Estimates, from a fitted model

Columns: ML-estimated formation energy [eV/atom]; ML-estimated Debye temperature [kelvin]
YLiSe2: -1.93 268
TmGdS$_{3}$: -2.32 272
CeTlS$_{2}$: -1.70 202
Ta$_{2}$Ga$_{4}$O$_{11}$: -2.57 504
ZnTe$_{2}$: -0.34 210
KNaBeF4 [P63]: -3.33 364
HfAl$_{1.81}$Zn$_{1.19}$: -0.44 405
Cu$_{5}$Se$_{3}$: -0.20 231
Si$_{2}$Ru: -0.50 600
Te0.995S0.005: -0.02 151
Ti$_{0.4425}$Ge$_{0.4425}$Cr$_{0.112}$O$_{0.0018}$: -0.62 461
Cl$_{3}$OAs: -0.81 164
Cu10Ge7: -0.01 325
Ga$_{2}$Ni: -0.34 341
SrCS$_{3}$: -1.07 264
LuSc5: -0.13 283
Sm$_{3}$O$_{4}$: -3.78 364
Fe$_{2}$EuK$_{5}$Cl$_{14}$: -1.88 189
AgCeH$_{4}$: -0.38 313
TlCl$_{3}$: -0.82 123
NdCs: 0.09 84.9
HAg$_{6}$OF$_{5}$: -1.00 156
GdKH$_{4}$: -0.52 309
Re$_{4}$Ge$_{7}$: -0.07 425